# Machine-learning estimates for known or invented materials (not simulated directly)

ZrS2(0001) on top of TbPO4(100) | ML-r2SCAN+rVV10 with HSE06 band edges (remark: 4f levels left out) | valence offset (film less substrate): 1.85 eV
Ac2Cu2O5 (Pbam) | ML-PBEsol+U | static permittivity: 27.3
amorphous Sn0.8La0.2O1.38N0.35 on GaN | ML-r2SCAN with hybrid band edges (remark: a learned potential made the glass; this method failed a lab check) | electron barrier: -0.56 eV
BaRh2GeS4(0 1 0) slab (C2221), from the bulk band edges | ML-r2SCAN meta-GGA | ionization energy: 2.81 eV
Pr5Sn3(10-11) slab (P63/mcm) | ML-r2SCAN meta-GGA | surface energy: 0.96 J/m2
LaGaMoO6(1 1 0) slab (Pna21), from the bulk band edges | ML-HSE06 hybrid DFT | ionization energy: 7.85 eV
amorphous Y67Se33 oxynitride with 40% N | ML-r2SCAN meta-GGA (remark: a learned potential made the glass) | formation energy: -2.32 eV/atom
interface of Ca0.5Pb0.5Zr0.5Hf0.5O3 with BaTiO3 grown on NdScO3(001) | an ML model of a dielectric-dependent hybrid + spin-orbit coupling (remark: this method failed a lab check) | electron barrier from the first layer into the second: -2.09 eV
CaF2(111)/SrCl2(110) | ML-r2SCAN+rVV10 (remark: this method failed a lab check) | work of separation: 0.45 J/m²
a-In–Ge–Te–Se (15 at.% In, 21 at.% Ge, 9 at.% Te and 55 at.% Se) | ML-r2SCAN+rVV10 (remark: a learned potential made the glass) | density: 4.88 g/cm³
NaScSn (P-62m) | ML-r2SCAN meta-GGA | bulk modulus: 45.8 GPa
RbLa(GeO3)2(0 0 1) slab (C2/c) | ML-r2SCAN+rVV10 | surface energy: 0.85 J/m2
MgCu2Se2 (Pnma) | ML-HSE06+D3 | estimated band gap: 1.33 eV
a-Y–Ge–Se (11 at.% Y, 6 at.% Ge and 83 at.% Se) | ML-r2SCAN meta-GGA (remark: a learned potential made the glass) | static dielectric constant: 10.7
BiIrS2 (Cmcm) | ML-r2SCAN+rVV10 | energy of formation: -0.33 eV/atom
LuRhO3 (Pnma), Rh on the Lu site, growth conditions giving the lowest defect formation energy | ML-r2SCAN with HSE06 band edges (remark: further charges may be stable) | formation energy with Fermi level in mid gap: 1.44 eV